| Formula | Symmetry | Case | Theory | Remark | Result |
|---|---|---|---|---|---|
| Ga4Sn4RhAu3 | P4/mbm | - | ML-PBEsol + SOC | - | ρ(300 K) 27.1 micro-ohm cm |
| amorphous Ge36Sb19Se45 | - | - | ML-DFT (r2SCAN) | a learned potential made the glass | zero-frequency dielectric constant 23.1 |
| LaCuTeS | P21/c | interstitial H | ML-r2SCAN with HSE06 band edges | further charges may be stable | E(1+/0) - E_VBM 0.46 eV |
| Mn4Pt8Ga3Al | R-3m | - | ML-DFT (r2SCAN) | - | ħω_p 5.51 eV |